{"formula": "Gd2AlZn2AgS7", "sg": "Pmn21", "xc": "ML-r²SCAN", "shear modulus [GPa]": 28}
{"formula": "GeSb4O7", "sg": "P-3m1", "case": "interchange of one Ge atom and one Sb atom, charge: 0", "xc": "ML-r²SCAN+rVV10", "energy to exchange two nearby atoms [eV]": 1.1}